Estimates, from a fitted model

compound | ML-estimated isotropic shear modulus [GPa]
InH6S3Br3: 5.5
Pt0.82Ba0.18Li2SiSe4: 17
IrZn2: 52
SrSm2Fe2O7: 74
Cr2O8TaV: 80
Cs3GeO3: 12
P63/mmc Ti5.3V0.7GaSiC4: 130
Re0.04Mo0.96: 130
Mg1.9Hg0.1Si0.44Sn0.55Bi0.01: 37
GeTi0.96Nd0.04: 79
P6_3/mmc Ti2.95Cu0.05Al1.1C1.8: 120
TiPt1.773Pd0.197: 80
nickel bromate: 21
YS2C2: 21
Hf0.8V0.2Si2: 110
Hf3InC2: 110
Hf0.3Zr0.7Ni1.009Sn: 72
Ge3InO: 31
Bi2Ba3S6: 22
Eu2Ir1.6Te0.4O7: 65
Y0.99Ca0.01HoO3: 76
CuSi: 60
Ga2SrSm2O7: 80
FeTlTi6C4: 110
Se2S17: 6.5
MgSrSi: 35
GdSiRh2C: 79
P4/mmm Fe0.5Co0.5Pt: 90
Al2Mn5Ti3Te3O20: 48
Er1.35Mn0.65O3: 72
Cu6Ge5: 45
ZrFe: 65